Estimates from a network trained on simulations for known or invented materials (not first-principles results)

compound & space group & system & theory & average surface stress (f$_{xx}$ + f$_{yy}$)/2 (positive in tension) [N/m] \\
\hline
Hf5ZrC6 & P-31m & (10-10) surface & ML-DFT (r2SCAN) & -0.4 \\
MgSrP$_2$O$_7$ & P2$_1$/c & (10$\bar{2}$) surface plane & ML-DFT (r2SCAN) & 0.6 \\
Bi$_2$ZnF$_{12}$ & P$\bar{1}$ & (101) surface plane & ML-r²SCAN+rVV10 & 0.1 \\
AgHfSb & Pnma & (001) surface plane & ML-DFT (r2SCAN) & 1.5 \\
LaRu2Ge2 & I4/mmm & (001) surface & ML-DFT (r2SCAN) & 0.6 \\
TiC & R$\bar{3}$m & (10$\bar{1}$1) surface plane & ML-DFT (r2SCAN) & -0.7 \\
Hf4InC2Se & P4/m & (100) surface & ML-DFT (r2SCAN) & 1.1 \\
In$_4$Zn$_7$Ba$_3$ & C2/m & (001) surface plane & ML-DFT (r2SCAN) & 0.4 \\
In$_2$NiTe$_4$ & P1 & (001) surface plane & ML-r²SCAN+rVV10 & 0.3 \\
Li2MoTe3 & P1 & (-111) surface & ML-DFT (r2SCAN) & 0.2 \\
Ga$_2$Si$_2$S$_7$ & C2/m & (110) surface plane & ML-DFT (r2SCAN) & 0.4 \\
FGa$_3$ & Pm$\bar{3}$m & (111) surface plane & ML-DFT (r2SCAN) & 1.0 \\
Pu$_2$LiRbS$_4$ & Cmcm & (100) surface plane & ML-r²SCAN+rVV10 & 0.3 \\
AlYCa$_2$S$_5$ & Cmc2$_1$ & (100) surface plane & ML-DFT (r2SCAN) & 0.0 \\
Cu$_7$Pt$_3$ & Im$\bar{3}$m & (100) surface plane & ML-DFT (r2SCAN) & 1.7 \\
Sn$_4$Zn$_4$Sr$_3$ & P4/mmm & (001) surface plane & ML-r²SCAN+rVV10 & 0.6 \\
AgNa$_2$As & Cmcm & (100) surface plane & ML-DFT (r2SCAN) & 0.4 \\
PdPtGe & P63mc & (10-10) surface & ML-DFT (r2SCAN) & 1.7 \\
Sn$_6$Te$_5$ & C2/m & (010) surface plane & ML-r²SCAN+rVV10 & 0.1 \\
Sb3O7Br & Cmmm & (201) surface & ML-DFT (r2SCAN) & 1.0 \\
Na$_4$SBr$_2$ & I4/mmm & (001) surface plane & ML-DFT (r2SCAN) & 0.3 \\
Y$_3$SbP$_2$O$_{12}$ & I$\bar{4}$2m & (101) surface plane & ML-DFT (r2SCAN) & 0.6 \\
Ni$_2$GeSe$_3$ & Imm2 & (010) surface plane & ML-DFT (r2SCAN) & 0.9 \\
Au$_2$Zr & I4/mmm & (101) surface plane & ML-DFT (r2SCAN) & 1.3 \\
Mg3Hf2TiN6 & C2/m & (30-1) surface & ML-DFT (r2SCAN) & 2.6 \\
RhTe5 & Cmcm & (010) surface & ML-r²SCAN+rVV10 & 0.2 \\
InAu$_2$Ir$_2$ & P4/mbm & (110) surface plane & ML-DFT (r2SCAN) & 2.2 \\
AgW6Te6 & C2/m & (113) surface & ML-DFT (r2SCAN) & 0.2 \\
PtMgO$_3$ & R3c & (11$\bar{2}$0) surface plane & ML-DFT (r2SCAN) & 1.2 \\
In$_2$AuLa & Cmcm & (010) surface plane & ML-DFT (r2SCAN) & 0.9 \\
Fe$_2$TbB$_2$ & I4mm & (110) surface plane & ML-DFT (r2SCAN) & 0.9 \\
GdBO$_3$ & P2$_1$/m & (001) surface plane & ML-DFT (r2SCAN) & 1.7 \\